# Neural-network predictions for possibly hypothetical materials

ML-r2SCAN+rVV10 with HSE06 band edges predicts that a NbC(100) contact to ML Bi$_{2}$Se$_{3}$ (remark: this method failed a lab check) has a Φ$_{Bn}$ of -0.89 eV.

ML-r2SCAN+rVV10 with HSE06 band edges predicts that a Ga(010) contact to ML phosphorene (remark: this method failed a lab check) has a Φ$_{Bn}$ of 0.56 eV.

ML-r2SCAN+rVV10 with HSE06 band edges predicts that a W(110) contact to ML GeSe (remark: this method failed a lab check) has a Φ$_{Bn}$ of 0.96 eV.

ML-r2SCAN+rVV10 with HSE06 band edges gives an As(0001) contact to ML Sb$_{2}$Te$_{3}$ (remark: this method failed a lab check) a Φ$_{Bn}$ of -0.11 eV.

ML-r2SCAN+rVV10 with HSE06 band edges predicts that a Cd(10$\bar{1}$0) contact to ML MoSSe (S side down) (remark: this method failed a lab check) has a Φ$_{Bn}$ of 0.27 eV.

ML-r2SCAN+rVV10 with HSE06 band edges predicts that a PdTe$_{2}$ contact to ML PtSe$_{2}$ (remark: this method failed a lab check) has a Φ$_{Bn}$ of 0.75 eV.

ML-r2SCAN+rVV10 with HSE06 band edges gives a TaC(100) contact to ML GaSe (remark: this method failed a lab check) a Φ$_{Bn}$ of 0.38 eV.

ML-r2SCAN+rVV10 with HSE06 band edges gives a Mg(10$\bar{1}$0) contact to ML Bi$_{2}$Se$_{3}$ (remark: this method failed a lab check) a Φ$_{Bn}$ of -0.87 eV.

ML-r2SCAN+rVV10 with HSE06 band edges gives a NbC(100) contact to ML GaTe (remark: this method failed a lab check) a Φ$_{Bn}$ of 0.30 eV.

ML-r2SCAN+rVV10 with HSE06 band edges predicts that a TiN(100) contact to ML HfSe$_{2}$ (remark: this method failed a lab check) has a Φ$_{Bn}$ of 0.14 eV.

ML-r2SCAN+rVV10 with HSE06 band edges predicts that a Ru(10$\bar{1}$0) contact to ML GaS (remark: this method failed a lab check) has a Φ$_{Bn}$ of 0.90 eV.

ML-r2SCAN+rVV10 with HSE06 band edges gives a Ti$_{2}$CCl$_{2}$ contact to ML InSe (remark: this method failed a lab check) a Φ$_{Bn}$ of 0.70 eV.

ML-r2SCAN+rVV10 with HSE06 band edges gives monolayer Bi2Se3 on Pd(110) (remark: this method failed a lab check) a Φ$_{Bn}$ of -0.43 eV.

ML-r2SCAN+rVV10 with HSE06 band edges gives monolayer GeSe on HfTe2 (remark: this method failed a lab check) a Φ$_{Bn}$ of 1.58 eV.

ML-r2SCAN+rVV10 with HSE06 band edges gives a NbSe$_{2}$ contact to ML GaSe (remark: this method failed a lab check) a Φ$_{Bn}$ of 2.16 eV.

ML-r2SCAN+rVV10 with HSE06 band edges predicts that a ZrSiSe contact to ML SnSe (remark: this method failed a lab check) has a Φ$_{Bn}$ of 1.40 eV.

ML-r2SCAN+rVV10 with HSE06 band edges predicts that monolayer WSi2N4 on Sn(100) (remark: this method failed a lab check) has a Φ$_{Bn}$ of 1.08 eV.

ML-r2SCAN+rVV10 with HSE06 band edges predicts that a MoSi$_{2}$(110) contact to ML MoSSe (S side down) (remark: this method failed a lab check) has a Φ$_{Bn}$ of 0.38 eV.

ML-r2SCAN+rVV10 with HSE06 band edges predicts that a Nb(110) contact to ML PbI$_{2}$ (remark: this method failed a lab check) has a Φ$_{Bn}$ of 1.08 eV.

ML-r2SCAN+rVV10 with HSE06 band edges gives a Td-MoTe$_{2}$ contact to ML SnO (remark: this method failed a lab check) a Φ$_{Bn}$ of 2.51 eV.

ML-r2SCAN+rVV10 with HSE06 band edges predicts that monolayer BiOI on Zn(0001) (remark: this method failed a lab check) has a Φ$_{Bn}$ of -0.33 eV.

ML-r2SCAN+rVV10 with HSE06 band edges predicts that monolayer h-BN on Pt3Sn(111) (remark: this method failed a lab check) has a Φ$_{Bn}$ of 3.64 eV.

ML-r2SCAN+rVV10 with HSE06 band edges predicts that a Cu(100) contact to ML WSe$_{2}$ (remark: this method failed a lab check) has a Φ$_{Bn}$ of 0.71 eV.

ML-r2SCAN+rVV10 with HSE06 band edges predicts that a PtTe$_{2}$ contact to ML MoS$_{2}$ (remark: this method failed a lab check) has a Φ$_{Bn}$ of 0.35 eV.

ML-r2SCAN+rVV10 with HSE06 band edges predicts that monolayer WS2 on Ti3C2Cl2 (remark: this method failed a lab check) has a Φ$_{Bn}$ of 0.83 eV.

ML-r2SCAN+rVV10 with HSE06 band edges predicts that a TaSe$_{2}$ contact to ML TiS$_{3}$ (remark: this method failed a lab check) has a Φ$_{Bn}$ of 0.79 eV.

ML-r2SCAN+rVV10 with HSE06 band edges gives a Pd(100) contact to ML α-In$_{2}$Se$_{3}$ (octahedral In down) (remark: this method failed a lab check) a Φ$_{Bn}$ of -0.15 eV.

ML-r2SCAN+rVV10 with HSE06 band edges predicts that a NbC(100) contact to ML MoSi$_{2}$N$_{4}$ (remark: this method failed a lab check) has a Φ$_{Bn}$ of 0.05 eV.

ML-r2SCAN+rVV10 with HSE06 band edges predicts that a VN(100) contact to ML PtSe$_{2}$ (remark: this method failed a lab check) has a Φ$_{Bn}$ of 0.52 eV.

ML-r2SCAN+rVV10 with HSE06 band edges gives a ZrTe$_{2}$ contact to ML MoTe$_{2}$ (remark: this method failed a lab check) a Φ$_{Bn}$ of 1.17 eV.

ML-r2SCAN+rVV10 with HSE06 band edges gives a PtTe contact to ML ZrNCl (remark: this method failed a lab check) a Φ$_{Bn}$ of 0.29 eV.

ML-r2SCAN+rVV10 with HSE06 band edges predicts that a HfSiS contact to ML WSSe (S side down) (remark: this method failed a lab check) has a Φ$_{Bn}$ of 0.79 eV.